CaAu₂Zn₄ (P4₂/mnm, tetragonal)
functional: ML-DFT-r2SCAN
plasma frequency ω_p: 5.7 eV

Cs₂KBr₃ (P3̄m1, trigonal)
functional: ML-DFT-HSE06
estimated E_g: 5.5 eV

ZrRu(100) (Pm3̄m)/GaAs(110) (F4̄3m) interface
functional: ML-r²SCAN+rVV10
remark: this method failed a lab check
ideal work of separation: 2.9 J/m²

Na₅Nb₃SeO₁₃ (Pccm, orthorhombic)
functional: ML-HSE06 with spin-orbit coupling
estimated E_g: 3.7 eV

RbSnSb (P6₃mc, hexagonal)
functional: ML-r²SCAN+rVV10
remark: without LO-TO splitting
highest optical phonon frequency at Γ: 176 1/cm

Zr (P6₃/mmc, hexagonal), dilute W dopant
functional: ML-DFT-r2SCAN
enthalpy of dissolution of the solute from its elemental form: 1.4 eV

PtS₂ (P2₁, monoclinic)
functional: ML-r²SCAN+rVV10
isotropic average of the lattice thermal conductivity tensor at room temperature without isotopic disorder (phonon Boltzmann equation, r2SCAN meta-GGA): 50 W m-1 K-1

P₂O₅ (P2₁, monoclinic), oxygen vacancy (VO)
functional: ML-r²SCAN with HSE06 band edges
remark: further charges may be stable
(+/0) donor level above the valence band: 2.1 eV

Sc2AgZn16 (R3m)
functional: ML-DFT-r2SCAN
ΔE_f: -0.2 eV per atom

Pr2Mg10Sc6Ga3Ge12 (R-3m)
functional: ML-DFT-r2SCAN
shear modulus G: 48 GPa

Hf₄Ir₇Pt₆ (Im3̄m, cubic)
functional: ML-DFT-r2SCAN
plasma frequency ω_p: 3.4 eV

a-Al₀.₅Si₀.₃₅B₀.₁₅O₁.₆₇₅
functional: ML-DFT-r2SCAN
remark: a learned potential made the glass
static k value: 5.6

amorphous La78Se22 oxide
functional: ML-r²SCAN+rVV10
remark: a learned potential made the glass
density: 5.9 g/cm3

TlCaTiNbO6 (R3)
functional: ML-DFT-HSE06
estimated E_g: 2.9 eV

ScVCl₆ (P3̄1c, trigonal)
functional: ML-DFT-r2SCAN
estimated E_g: 0.9 eV

LaGaO₃/Ba₀.₅Sr₀.₅Hf₀.₂₅Ti₀.₇₅O₃ heterojunction on a (001) K₀.₅Ag₀.₅NbO₃ substrate
functional: an ML model of a dielectric-dependent hybrid + SOC
remark: this method failed a lab check
valence band offset ΔE_v (positive if lower in Ba₀.₅Sr₀.₅Hf₀.₂₅Ti₀.₇₅O₃): -0.1 eV

a-Si₀.₀₇Sb₀.₀₈Te₀.₈₅
functional: ML-r²SCAN+D3
remark: a learned potential made the glass
formation energy E_f: 0.1 eV per atom

Ir(001) coating on CaWO₄(001) (scheelite structure)
functional: ML-r²SCAN+rVV10 with HSE06 band edges
electron Schottky barrier: 1.8 eV

Ti₄PtGa₅ (P6₃/mcm, hexagonal)
functional: ML-DFT-r2SCAN
estimated E_g: 0.0 eV

Sr₈Gd₄NbV₃O₂₄ (I4₁/amd, tetragonal)
functional: ML-DFT-HSE06
estimated E_g: 3.2 eV

amorphous HfO₂ with a largely disordered Pb₃Ru overlayer
functional: ML-DFT-r2SCAN
remark: a learned potential made the glass; this method failed a lab check
EWF: 4.1 eV

C4H12AlF5N10 (Fdd2)
functional: ML-r²SCAN+rVV10
m_e*: 9 m_e

PbHfMo10Re2Se6O10 (P-1)
functional: ML-DFT-r2SCAN
isotropic average of the lattice thermal conductivity tensor at room temperature without isotopic disorder (phonon Boltzmann equation, r2SCAN meta-GGA): 1.6 W m-1 K-1

a-B₀.₃₄Y₀.₃₁Zr₀.₁₈Si₀.₁₇O₁.₆₇₅
functional: ML-r²SCAN with HSE06's shift
remark: a learned potential made the glass; this method failed a lab check
estimated Tauc gap: 5.7 eV